Note: every value here is a machine-learned estimate of the named method's result; none was calculated or measured. Some random noise has been added.

Within ML-HSE06, the binding energy (cost of moving the two defects far apart, all species neutral) for the nearest-neighbour configuration of a single B adatom and O at a site normally held by Mo in ML MoTe<sub>2</sub> comes to 1.8 eV.
The ML-r2SCAN interface segregation energy (lowest-energy interface site minus semiconductor bulk site) for S occupying one Si site sitting between the Ni<sub>2</sub>B film and the Si(100) surface (remark: an idealized interface) is about -1.56 eV.
ML-r2SCAN | the Pt_i defect at the interface between Sr<sub>5</sub>Si<sub>3</sub> and SiGe(100) (remark: an idealized interface) | segregation energy (final minus initial energy as the dopant leaves the semiconductor interior for the best interface site) | -2.2 eV
At the ML-HSE06 level, the binding energy (neutral pair from neutral constituents, positive = bound) for interstitial Ru next to interstitial vanadium in diamond cubic Si (Fd-3m) is 0.9 eV.
If ML-HSE06 is used for the (Niᵢ + Cl_O) complex in zircon-type ZrSiO₄, the resulting pair binding energy for neutral defects (energy cost of separating the pair) is -0.2 eV.
The ML-HSE06 result for the association energy for neutral defects (positive if bound) of Cu on Si's site next to S on Si's site in diamond cubic Si (Fd-3m) is about 2.3 eV.
When an overlayer of Mo(110) on C-ended W<sub>2</sub>C(110) (ζ-Fe2N structure) with C at a dose of 6.3e14 cm^-2 at the buried interface (remark: this method has passed no lab check, and failed one on pairs that react) is treated with ML-r2SCAN+rVV10, the relaxed separation energy per unit area is about 3.5 J/m².
In ML-HSE06, the binding energy E$_b$ for neutral defects (> 0 is attractive) associated with H on F's site next to interstitial Mo in CaF2 (Fm-3m) is 4.2 eV.
The predicted binding energy Eb for neutral defects (energy released on pairing) for As on Ga's site next to interstitial F in β-Ga2O3 (C2/m), using ML-HSE06, is 4.07 eV.
Evaluating the binding energy (neutral pair relative to its separate neutral parts, positive if bound) for one C atom in place of a host S atom paired with the Cd-on-W substitution at nearest-neighbour distance in ML WS<sub>2</sub> with ML-HSE06 gives about 1.7 eV.
The table lists the ML-r2SCAN relaxed adhesion energy (work per area to split the interface, minimized over which surface keeps the impurity) for a film of Cu(111) on ZrO<sub>2</sub>(101) (tetragonal zirconia structure) with 8.8 B atoms per square nanometre at the interface (remark: not checked against measurements) as 1.0 J/m².
With ML-r2SCAN, the solute segregation energy (energy with the dopant at its preferred interface site less that with it in the semiconductor) for a single Zn interstitial at the interface of TiC on Si(111) (remark: an idealized interface) is -2.1 eV.
Here the binding energy (positive if they attract) (between neutral defects) for Sn on Ga's site next to Te on As's site in zinc-blende GaAs (F-43m) is given by ML-HSE06 as 0.3 eV.
In the case of the W interstitial located at the Ge(100)/ZrGe<sub>2</sub> boundary (remark: an idealized interface), the interface segregation energy from ML-r2SCAN is -4.1 eV.
The ML-r2SCAN prediction for the separation energy per unit area (after relaxation, impurity kept on the side that minimizes the energy) of Mg(0001) bonded to YF<sub>3</sub>(010) (β-YF3 structure) with Cl at a dose of 1.3e15 cm^-2 in between (remark: not checked against measurements) is 0.48 J/m².
For the Pt interstitial placed at the Ta-on-Si(110) interface (remark: an idealized interface), we find the ML-r2SCAN interface segregation energy (lowest-energy interface site minus semiconductor bulk site) to be -2.9 eV.
In the case of the Pdᵢ–P_O center in alpha-quartz silica, the binding energy (positive if they attract) (between neutral defects) from ML-HSE06 is 5.24 eV.
We consider In(101) bonded to Al<sub>2</sub>O<sub>3</sub>(100) (β-gallia structure) with 7.7 atoms of Mg per square nanometre in between (remark: this method failed a lab check: a work of adhesion's change between two substrates), for which the ML-r2SCAN+rVV10 relaxed separation work is 0.3 J/m².
